Approximate values from a learned model for real and hypothetical materials (not calculations)

Calculations on a largely disordered NiZr gate on a-ZrO2, interfacial oxygen 4.5 nm⁻² with ML-r2SCAN (remark: a learned potential made the glass; this method failed a lab check) yield an effective work function of 3.61 eV. Calculations on nickel disilicide on top of β-Ga2O3(100) with ML-r2SCAN yield an interface energy of 0.50 J/m². Calculations on the (1 0 0) surface plane of cubic Pd2Sc2O7 (Fd-3m, cubic) with ML-r2SCAN yield an ionization energy of 5.83 eV. Calculations on orthorhombic TiO5S (Pnma, orthorhombic) with ML-DD-r2SCANH yield an estimated band gap of 5.05 eV. Calculations on rhodium(111) on top of Mg-terminated potassium magnesium fluoride (001) (cubic perovskite type) with ML-r2SCAN+rVV10 with HSE06 band edges yield an electron barrier of 4.98 eV. With ML-r2SCAN, we obtain for ZrW2 on top of c-BN(110) an interface energy of 3.32 J/m². With ML-r2SCAN, we obtain for a dilute solid solution of tin in alpha-W a heat of solution from its element of 1.84 eV. Calculations on the (30-31) surface plane of hexagonal SnAgLa (P-62m, hexagonal) with ML-r2SCAN yield a surface energy of 0.99 J/m2.